| crystal | space group | system | theory | result |
|---|---|---|---|---|
| magnesium selenate | No. 60 | - | ML-r²SCAN | mean lattice thermal conductivity with one isotope of each element at 300 K by the Boltzmann equation in r2SCAN 6 W/(m K) |
| K2NHS2O7 | P21/c | temperature: 300 | ML-r²SCAN | mean lattice thermal conductivity with one isotope of each element at 300 K by the Boltzmann equation in r2SCAN 0.7 W/(m K) |
| F3LiTl | No. 140 | evaluated at temperature T = 300 K | ML-r²SCAN | isotopically pure lattice thermal conductivity 1.1 W/(m K) |
| BCaMn2O5 | No. 2 | evaluated at temperature T = 300 K | ML-r²SCAN+U | isotopically pure lattice thermal conductivity 4 W/(m K) |
| BrMg2N | No. 62 | - | ML-r²SCAN | mean lattice thermal conductivity with one isotope of each element at 300 K by the Boltzmann equation in r2SCAN 4 W/(m K) |
| ZnTl2GeN4 | I-42m | - | ML-r²SCAN | mean lattice thermal conductivity with one isotope of each element at 300 K by the Boltzmann equation in r2SCAN 16 W/(m K) |
| F6FeLiRa | No. 149 | evaluated at temperature T = 300 K | ML-r²SCAN+U | isotopically pure lattice thermal conductivity 1.4 W/(m K) |
| Fe6GaIn7O21 | No. 6 | evaluated at temperature T = 300 K | ML-r²SCAN+U | isotopically pure lattice thermal conductivity 6 W/(m K) |
| CaGa2S4 | Fddd | at 300 K | ML-r²SCAN | isotopically pure lattice thermal conductivity 2.5 W/(m K) |
| K4Pb9 | P21/m | temperature: 300 | ML-r²SCAN | mean lattice thermal conductivity with one isotope of each element at 300 K by the Boltzmann equation in r2SCAN 0.28 W/(m K) |
| Ge3MnO8 | No. 154 | evaluated at temperature T = 300 K | ML-r²SCAN | isotopically pure lattice thermal conductivity 5 W/(m K) |
| Gd3LuO16Pa4 | No. 115 | temperature: 300 | ML-r²SCAN | mean lattice thermal conductivity with one isotope of each element at 300 K by the Boltzmann equation in r2SCAN 6 W/(m K) |
| YGa12Bi3O24 | P1 | - | ML-r²SCAN+rVV10 | mean lattice thermal conductivity with one isotope of each element at 300 K by the Boltzmann equation in r2SCAN 2.5 W/(m K) |
| zirconium molybdate | No. 15 | evaluated at temperature T = 300 K | ML-r²SCAN | isotopically pure lattice thermal conductivity 2.9 W/(m K) |
| ordered Cs0.5Rb3.5Y4TeO7 | No. 7 | evaluated at temperature T = 300 K | ML-r²SCAN | isotopically pure lattice thermal conductivity 1.9 W/(m K) |
| CoNbO6Sn | No. 18 | evaluated at temperature T = 300 K | ML-r²SCAN | isotopically pure lattice thermal conductivity 11 W/(m K) |